Surrogate-model predictions

According to surrogate HSE06, Na at a Hf site paired with Sn in place of one Hf atom in monoclinic HfO2 has a stabilization energy of the pair in Na_Hf(-1) + Sn_Hf(0) → Na_Hf–Sn_Hf(-1) of 0.33 eV.
According to ML-predicted HSE06, interstitial O and an extra Co atom between lattice sites side by side in 4H-SiC has a binding energy of the complex formed via Co_i(+2) + O_i(0) → Co_i–O_i(+2) of 1.08 eV.